Estimates only: a machine-learned model predicted what each named method would give, and no value below is a calculation or measurement. Some random noise has been added.

The value we adopt for the ML-r2SCAN meta-GGA interface segregation energy (referenced to the dopant inside the semiconductor, negative if the best interface site attracts it) of Te occupying one Si site at the SiGe3 (001) face beneath a layer of Al0.7Ca0.3O1.35 (remark: an idealized interface; a learned potential made the glass) is -1.3 eV.
Estimated pair stabilization energy (energy saved by combining two neutral defects into a neutral complex) for a complex of the Sb-on-Se substitution and an extra Pt atom on the monolayer at nearest-neighbour separation in 1L-WSe2 (ML-HSE06 hybrid DFT): 1.75 eV.
For Cl on O's site next to interstitial Fe in hexagonal La2O3 (P-3m1), ML-HSE06 hybrid DFT gives the binding energy Eb for neutral defects (energy cost of separating the pair) as 0.1 eV.
Method: ML-r2SCAN+rVV10; property: relaxed interfacial work of separation; structure: Os (0001) on Pt-ended PtCoO2 (0001) with H at 4.2 atoms per nm² where the two meet (remark: this method has passed no lab check, and failed one on pairs that react); value: 5.0 J m-2.
The ML-r2SCAN meta-GGA prediction for the interface segregation energy of TiSi2 (C54) on SiGe (110) with Zn on a host lattice site at the interface (remark: an idealized interface) is -0.5 eV.
At the ML-r2SCAN meta-GGA level, the segregation energy (dopant energy at the best interface site minus that inside the semiconductor) for the Zn_i defect at the interface of WSi2 on Si (100) (remark: an idealized interface) is -2.3 eV.
We consider an interface holding a sheet density of 7.0e14 N atoms per cm² between Al3Sc (111) and α-cristobalite-structured SiO2 (001) (remark: this method failed a lab check: a work of adhesion's change between two substrates), for which the ML-r2SCAN+rVV10 work of separation (relaxed separated slabs minus the joined interface, per unit area, with the impurity on its preferred side) is 2.8 J m-2.
With exchange and correlation described by ML-HSE06 hybrid DFT, the pairing energy (neutral pair from neutral constituents, positive = bound) for vanadium at an interstitial site paired with H on the N site in h-BN is 3.30 eV.
The trap binding energy (last interstitial only, all species neutral, positive if trapped) obtained with ML-HSE06 hybrid DFT for vanadium at an interstitial site trapped by a cluster of two Sn substituted next to a vacancy in α-germanium is 2.3 eV.
Turning to the Cr–Li complex (Cr_i–Li_i) in Ge, the ML-HSE06 hybrid DFT binding energy (positive if they attract) (between neutral defects) amounts to 1.0 eV.
Checked the ML-r2SCAN meta-GGA segregation energy for a single H interstitial at the interface of Ge (100) with an overlayer of HfW2 (remark: an idealized interface) and got about -1.58 eV.
For a system consisting of the Hf–H complex (Hf_Ge–H_i) in rutile germanium(IV) oxide (P42/mnm), the ML-HSE06 hybrid DFT association energy for neutral defects (positive = bound) is 1.02 eV.
If you need the relaxed adhesion energy (work per area to split the interface, minimized over which surface keeps the impurity) for La2O3 (0001) coated with Ir (111), with C at a dose of 7.5e14 cm^-2 at the boundary (remark: this method failed a lab check: a work of adhesion's change between two substrates), ML-r2SCAN+rVV10 gives about 1.4 J m-2.
The ML-HSE06 hybrid DFT result for the pair binding energy (neutral charge states, negative if unbound) of 1L-WSe2 containing an extra F atom on the monolayer and an adsorbed Nb atom as nearest neighbours is 3.7 eV.
The entry for a single H interstitial sitting between the BeAu film and the Si (111) surface (remark: an idealized interface) records the ML-r2SCAN meta-GGA interface segregation energy (lowest-energy interface site minus semiconductor bulk site) as -0.9 eV.
Here the pairing energy for neutral defects (> 0 is attractive) for a Mo_i-B_i pair in θ-alumina (C2/m, no. 12) is given by ML-HSE06 hybrid DFT as 3.3 eV.
The ML-HSE06 hybrid DFT Eb for neutral pair from neutral constituents (> 0 is attractive) for C on Ge's site next to Zn on Ge's site in diamond-cubic Ge (Fd-3m) is about 0.3 eV.
If you need the Eb (positive if bound) for neutral defects for a chromium–oxygen defect pair (Crᵢ–Oᵢ) in hexagonal boron nitride, ML-HSE06 hybrid DFT gives 3.9 eV.
